Machine-learned estimates follow: all values approximate what the named method would give, and none is a calculation or measurement. Some random noise has been added.

Within the estimated hybrid DFT (HSE06) approximation, the binding energy (positive if they attract) (between neutral defects) for F on O's site next to interstitial F in InGaZnO4 (P2/m, an ordered alloy) takes the value 2.5 eV.
We report the estimated hybrid DFT (HSE06) E<sub>bind</sub> (positive means attraction) for neutral defects for Ni<sub>i</sub>–B<sub>Ga</sub> in zinc-blende gallium(III) antimonide (F-43m, cubic) as 0.6 eV.
Our estimated hybrid DFT (HSE06) estimate of the pair binding energy (neutral defects, energy cost of separating the pair) for a vacancy of C next to interstitial Li in 3C-SiC (F-43m) is 1.79 eV.
Turning to Sc replacing Al paired with interstitial Mn (Sc_{Al}–Mn_{i}) in alpha-Al2O3 (R-3c), the estimated hybrid DFT (HSE06) E_b (neutral defects, positive if bound) amounts to 1.15 eV.
Turning to the As_Te–Li_Zn pair in cubic zinc telluride, the estimated hybrid DFT (HSE06) binding energy (positive if they attract) (between neutral defects) amounts to about 0.1 eV.
For a Bi-for-O substitution neighboring a P-for-O substitution in α-quartz germanium oxide (P3₁21), we find the estimated hybrid DFT (HSE06) association energy (energy released on pairing) for neutral pair from neutral constituents to be 1.47 eV.
For C on O's site next to interstitial Sc in monoclinic ZrO2 (P21/c), the binding energy (positive if they attract) (between neutral defects) at the estimated hybrid DFT (HSE06) level of theory is 4.31 eV.
Estimated E_bind (neutral defects, positive means attraction) for interstitial zirconium complexed with interstitial gold in ZnGaInO4 (P2/m, ordered alloy) (estimated hybrid DFT (HSE06)): 1.45 eV.
We report the estimated hybrid DFT (HSE06) Eb for neutral pair from neutral constituents (> 0 is attractive) for a pair made of a vacant O site and an interstitial W atom in wurtzite beryllia (P6_3mc, no. 186) as 3.2 eV.
The estimated hybrid DFT (HSE06) number for the pairing energy (isolated defects minus complex) for neutral defects of the niobium-boron pair (Nb_i–B_i) in ZrSiO4 (I4_1/amd, No. 141) is 1.1 eV.
We report the estimated hybrid DFT (HSE06) pairing energy (neutral defects, positive means attraction) for F on P's site next to Si on In's site in zinc-blende InP (F-43m) as 0.6 eV.
The estimated hybrid DFT (HSE06) value of the association energy (positive if bound) for neutral defects for the Mn-B pair (Mn_i–B_i) in zinc-blende ZnS (No. 216) is about 3.15 eV.
Density functional theory with estimated hybrid DFT (HSE06) puts the E_b for neutral defects (> 0 is attractive) for the Ti–vacancy complex (Ti_i–Va_Ga) in cubic gallium arsenide at 4.3 eV.
Turning to the (O_N + Zn_i) complex in zincblende boron nitride, the estimated hybrid DFT (HSE06) binding energy Eb for neutral defects (positive means attraction) amounts to 1.8 eV.
